Estimated by a model fitted to DFT

surrogate HSE06 predicts that Zn at a site normally held by Si directly beside Ca on the Si sublattice in 4H-SiC has a binding energy (positive if they attract) (Fermi level at the conduction band's bottom) of -1.77 eV. ML-predicted HSE06 predicts that silver in place of one silicon atom next to an Y_Si substitution in α-quartz SiO2 has a binding energy for Ag_Si(0) + Y_Si(+1) → Ag_Si–Y_Si(+1) of 2.1 eV.